ML-HSE06 + spin-orbit coupling predicts that Al0.9375Ga0.0625As0.5P0.5/GaAs0.375P0.625 on GaP(001) (remark: this method failed a lab check) has a valence-band edge of Al0.9375Ga0.0625As0.5P0.5 above that of GaAs0.375P0.625 of -0.48 eV.
ML-HSE06 + spin-orbit coupling predicts that the interface of In0.125Al0.1875Ga0.6875As with In0.75Ga0.25P on Al0.5625Ga0.4375As(001) (remark: this method failed a lab check) has a valence-band edge of In0.125Al0.1875Ga0.6875As above that of In0.75Ga0.25P of 0.33 eV.
ML-HSE06 + spin-orbit coupling predicts that Si0.3125Ge0.65625Sn0.03125/Si0.21875Ge0.78125 on Si(110) (remark: this method failed a lab check) has a valence-band edge of Si0.3125Ge0.65625Sn0.03125 above that of Si0.21875Ge0.78125 of 0.00 eV.
ML-HSE06 + spin-orbit coupling predicts that the interface of Al0.75Ga0.25P with Al0.25Ga0.75As0.25P0.75 on In0.0625Al0.9375P(110) (remark: this method failed a lab check) has a valence-band edge of Al0.75Ga0.25P above that of Al0.25Ga0.75As0.25P0.75 of -0.46 eV.
ML-HSE06 + spin-orbit coupling predicts that Al0.25Ga0.75As0.0625Sb0.9375/AlSb on InAs(001) (remark: this method failed a lab check) has a valence-band edge of Al0.25Ga0.75As0.0625Sb0.9375 above that of AlSb of 0.30 eV.
ML-HSE06 + spin-orbit coupling gives the interface of Zn0.375Cd0.625Se with AlP on In0.375Al0.625As(001) (remark: this method failed a lab check) a valence-band edge of Zn0.375Cd0.625Se above that of AlP of -0.18 eV.
ML-HSE06 + spin-orbit coupling predicts that the interface of AlAs0.3125P0.6875 with Al0.0625Ga0.9375As on GaAs(001) (remark: this method failed a lab check) has a valence-band edge of AlAs0.3125P0.6875 above that of Al0.0625Ga0.9375As of -0.76 eV.
ML-HSE06 + spin-orbit coupling predicts that the interface of CdS0.5Se0.5 with In0.5625Ga0.4375As0.1875Sb0.8125 on GaAs(001) (remark: this method failed a lab check) has a valence-band edge of CdS0.5Se0.5 above that of In0.5625Ga0.4375As0.1875Sb0.8125 of -1.95 eV.
ML-HSE06 + spin-orbit coupling gives the interface of Si0.6875Ge0.21875Sn0.09375 with Si0.15625Ge0.84375 on Ge(110) (remark: this method failed a lab check) a valence-band edge of Si0.6875Ge0.21875Sn0.09375 above that of Si0.15625Ge0.84375 of -0.25 eV.
ML-HSE06 + spin-orbit coupling gives the interface of In0.5625Al0.3125Ga0.125As with Hg0.125Mg0.875Se on InP(001) (remark: this method failed a lab check) a valence-band edge of In0.5625Al0.3125Ga0.125As above that of Hg0.125Mg0.875Se of 1.28 eV.
ML-HSE06 + spin-orbit coupling predicts that the interface of Si0.125Ge0.75Sn0.125 with Si on Si0.25Ge0.75(001) (remark: this method failed a lab check) has a valence-band edge of Si0.125Ge0.75Sn0.125 above that of Si of 0.80 eV.
ML-HSE06 + spin-orbit coupling gives the interface of Al0.4375Ga0.5625As with In0.0625Ga0.9375Sb on In0.375Al0.625As(001) (remark: this method failed a lab check) a valence-band edge of Al0.4375Ga0.5625As above that of In0.0625Ga0.9375Sb of -1.09 eV.